Surrogate-model predictions for possibly hypothetical materials (not calculations)

At the ML-r2SCAN+rVV10 with HSE06 band edges level, rhombohedral Ga2O3(01-12)/tetragonal GeO2(101) shows a band offset VBM(Ga2O3) − VBM(GeO2) of -0.69 eV.
At the ML-DFT (r2SCAN) level, Mo2B on AlGaN2(10-10) shows an interface energy of 2.38 J m-2.
At the ML-r2SCAN+rVV10 with HSE06 band edges level, aluminum replacing germanium (Al_Ge) in GeSe2 in #122 (remark: further charges may be stable) shows a (0/-) thermodynamic transition level above the valence band edge of 0.41 eV.
According to an ML model of the study of adsorption in HSE06 (starting from r2SCAN's structures), the RuO3 (210) surface in #221 has a H adsorption energy (HSE06) of -1.34 eV.
At the ML-DFT (r2SCAN) level, Mg2Er on Ga2AsP(001) shows an interface energy of -1.18 J m-2.
According to ML-r2SCAN+rVV10, C10Na8CdN2O4S in #113 has an estimated band-gap energy of 2.40 eV.
At the ML-DFT (r2SCAN) level, a-ZrO2 with a TlTa overlayer (remark: a learned potential made the glass) shows an unrelaxed work of separation of 0.57 J m-2.
According to an ML model of the study of a defect (r2SCAN+rVV10, against HSE06's band edges), a hydrogen interstitial defect (H_i) in GeI2 in #164 (remark: further charges may be stable) has an E_form (mid-gap Fermi level, growth conditions favoring the defect) of 1.69 eV.
According to ML-DFT (r2SCAN), amorphous Si0.93Sc0.07O1.13N0.56 (remark: a learned potential made the glass) has a formation energy of -2.24 eV atom⁻¹.
At the ML-DFT (r2SCAN) level, K2BaV4O12 in #123 shows an E_f of -2.69 eV atom⁻¹.
At the ML-DFT (r2SCAN) level, the (100) surface of Mn6Co4Ru2Au3 in Cm shows a DFT-r2SCAN adsorption energy of atomic fluorine of -0.77 eV.
According to ML-r2SCAN with hybrid band edges, the a-Tm0.9Sc0.1O1.5/GaN interface (remark: a learned potential made the glass; this method failed a lab check; 4f levels left out) has a band offset CBM(Tm0.9Sc0.1O1.5) − CBM(GaN) of 1.40 eV.
At the ML-r2SCAN+rVV10 level, amorphous K23Te22S55 (at.%) (remark: a learned potential made the glass) shows a density of 3.49 g/cm3.
At the ML-r2SCAN with hybrid band edges level, the a-BeO0.61N0.26/4H-SiC interface (remark: a learned potential made the glass; this method failed a lab check) shows a band offset CBM(Be1O0.61N0.26) − CBM(4H-SiC) of 1.76 eV.
At the ML-hybrid DFT (HSE06) level, Zn4B2S6O25 in P-3 shows an estimated band-gap energy of 7.06 eV.
According to an ML model of a dielectric-dependent hybrid + spin-orbit coupling, the junction between β-Al0.75In0.25GaO3 and β-AlGaO3, strained to β-Al0.5In0.5GaO3 (010) (remark: this method failed a lab check) has a band offset VBM(β-Al0.75In0.25GaO3) − VBM(β-AlGaO3) of 0.02 eV.